{"compound": "amorphous Y0.78Nb0.16Si0.06O1.69", "method": "ML-DFT-r2SCAN", "remark": "a learned potential made the glass", "static relative permittivity": 19}
{"compound": "amorphous TiBZrOxNy (Ti:B:Zr = 78:14:8, O:N = 88:12)", "method": "ML-DFT-r2SCAN", "remark": "a learned potential made the glass", "static relative permittivity": 27}
{"compound": "amorphous LaHfZrOxNy (La:Hf:Zr = 58:26:16, O:N = 90:10)", "method": "ML-DFT-r2SCAN", "remark": "a learned potential made the glass", "static relative permittivity": 24}
{"compound": "amorphous Ni73Si27 oxynitride with 5% N", "method": "ML-DFT-r2SCAN", "remark": "a learned potential made the glass", "static relative permittivity": 9}
{"compound": "amorphous Zr0.65Ti0.21Y0.14O1.93", "method": "ML-DFT-r2SCAN", "remark": "a learned potential made the glass", "static relative permittivity": 24}
{"compound": "amorphous Hf0.38Zr0.35Al0.27O1.865", "method": "ML-DFT-r2SCAN", "remark": "a learned potential made the glass", "static relative permittivity": 18}
{"compound": "amorphous Sb22P8Se70", "method": "ML-DFT-r2SCAN", "remark": "a learned potential made the glass", "static relative permittivity": 20}
{"compound": "amorphous Ge0.06Si0.15Se0.61S0.18", "method": "ML-DFT-r2SCAN", "remark": "a learned potential made the glass", "static relative permittivity": 6.2}
{"compound": "amorphous Ge0.52Y0.21Ta0.13Sn0.14O1.96", "method": "ML-DFT-r2SCAN", "remark": "a learned potential made the glass", "static relative permittivity": 12}
{"compound": "amorphous Al58Ta26Zn16 oxide", "method": "ML-DFT-r2SCAN", "remark": "a learned potential made the glass", "static relative permittivity": 12}
{"compound": "amorphous Si0.83Li0.11B0.06O1.805", "method": "ML-DFT-r2SCAN", "remark": "a learned potential made the glass", "static relative permittivity": 4.3}
{"compound": "amorphous Li44Zr23Hf20La13 oxide", "method": "ML-DFT-r2SCAN", "remark": "a learned potential made the glass", "static relative permittivity": 18}
{"compound": "amorphous Ta88Sr10Hf2 oxide", "method": "ML-DFT-r2SCAN", "remark": "a learned potential made the glass", "static relative permittivity": 19}
{"compound": "a-In₀.₇₉Si₀.₁₂Sn₀.₀₆W₀.₀₃Ox", "method": "ML-DFT-r2SCAN", "remark": "a learned potential made the glass", "static relative permittivity": 15}
{"compound": "amorphous Zr0.53P0.47O2.235", "method": "ML-DFT-r2SCAN", "remark": "a learned potential made the glass", "static relative permittivity": 11}
{"compound": "amorphous In0.56Ge0.22Hf0.16Sn0.06O1.72", "method": "ML-DFT-r2SCAN", "remark": "a learned potential made the glass", "static relative permittivity": 15}
{"compound": "amorphous Si0.1Sb0.2Te0.42Se0.28", "method": "ML-DFT-r2SCAN", "remark": "a learned potential made the glass", "static relative permittivity": 22}
{"compound": "a-In₀.₈₅Ta₀.₁₅Ox", "method": "ML-DFT-r2SCAN", "remark": "a learned potential made the glass", "static relative permittivity": 18}
{"compound": "amorphous La0.51Zr0.3Si0.19O1.745", "method": "ML-DFT-r2SCAN", "remark": "a learned potential made the glass", "static relative permittivity": 21}
{"compound": "amorphous Al0.53In0.47O1.5", "method": "ML-DFT-r2SCAN", "remark": "a learned potential made the glass", "static relative permittivity": 12}
{"compound": "amorphous Nb50La34Y16 oxide", "method": "ML-DFT-r2SCAN", "remark": "a learned potential made the glass", "static relative permittivity": 22}
{"compound": "amorphous SiTiOxNy (Si:Ti = 83:17, O:N = 70:30)", "method": "ML-DFT-r2SCAN", "remark": "a learned potential made the glass", "static relative permittivity": 7.0}
{"compound": "amorphous Al0.35Zr0.12Se0.53", "method": "ML-DFT-r2SCAN", "remark": "a learned potential made the glass", "static relative permittivity": 12}
{"compound": "amorphous Cr67Fe22La11 oxide", "method": "ML-DFT-r2SCAN", "remark": "a learned potential made the glass", "static relative permittivity": 13}
{"compound": "amorphous Sn0.04Si0.06Te0.61Se0.29", "method": "ML-DFT-r2SCAN", "remark": "a learned potential made the glass", "static relative permittivity": 26}
{"compound": "amorphous Sn33In33Hf26Ga8 oxide", "method": "ML-DFT-r2SCAN", "remark": "a learned potential made the glass", "static relative permittivity": 16}
{"compound": "amorphous Si45Zn40Ag15 oxide", "method": "ML-DFT-r2SCAN", "remark": "a learned potential made the glass", "static relative permittivity": 8}
{"compound": "amorphous In67Pb16Mg13Cu4 oxide", "method": "ML-DFT-r2SCAN", "remark": "a learned potential made the glass", "static relative permittivity": 17}
{"compound": "amorphous Al0.65Ti0.35O1.675", "method": "ML-DFT-r2SCAN", "remark": "a learned potential made the glass", "static relative permittivity": 14}
{"compound": "amorphous Hf0.84Ca0.16O1.84", "method": "ML-DFT-r2SCAN", "remark": "a learned potential made the glass", "static relative permittivity": 18}
{"compound": "amorphous Si0.85Sn0.15O2", "method": "ML-DFT-r2SCAN", "remark": "a learned potential made the glass", "static relative permittivity": 4.7}
{"compound": "amorphous Bi0.65Si0.2In0.15O1.6", "method": "ML-DFT-r2SCAN", "remark": "a learned potential made the glass", "static relative permittivity": 21}